A fitted model's guesses (not first-principles results).

Within ML-HSE06, an O vacancy in magnesium metagermanate [#87] (remark: further charges may be stable) is found to have an acceptor level (0/-) above E_v of 4.97 eV.
Within ML-r2SCAN, Y₆Al₅Ga₅O₂₄(110) [#230] (from the bulk band edges) is found to have an ionization potential of 7.03 eV.
Within ML-r2SCAN+rVV10, a Cu (001) coating on molybdite-type MoO₃ (100) (remark: this method failed a lab check) is found to have a reversible work per unit area to separate the interface into two free surfaces of 1.05 J/m².
Y₃Ge₄ (001) on a ZrOS (100) substrate was studied in ML-r2SCAN+rVV10 (remark: this method failed a lab check), where its work per unit area to separate the interface into two free surfaces equals 2.01 J/m².
fcc plutonium(II) hydride was studied in ML-HSE06, where its predicted energy band gap equals 0.00 eV.
Y₆Ge₄SiTe(012) [#59] was studied in ML-r2SCAN, where its work function φ equals 3.57 eV.
Within ML-r2SCAN, the (100) surface of KSbSe2 [Fd-3m] is found to have an ionization potential of 4.38 eV.
Within ML-r2SCAN, Pu₃TiBeCoAu₂(001) [#8] is found to have a work function φ of 3.06 eV.
Within ML-r2SCAN with HSE06 band edges, the HfRh/GaN (101̄0) contact (remark: this method failed a lab check) is found to have a Schottky barrier Φ_n of 0.65 eV.
Ba₇P₃N(010) [#63] was studied in ML-r2SCAN, where its surface energy γ equals 0.35 J/m².
Within ML-r2SCAN+rVV10 with HSE06 band edges, a NbAs (101) contact to CsS (101) (remark: this method failed a lab check) is found to have a Schottky barrier Φ_n of 1.15 eV.
Within ML-r2SCAN+rVV10 with HSE06 band edges, a TaB₂ (101̄2) contact to SnS₂ (0001) (remark: this method failed a lab check) is found to have a Schottky barrier Φ_n of 0.61 eV.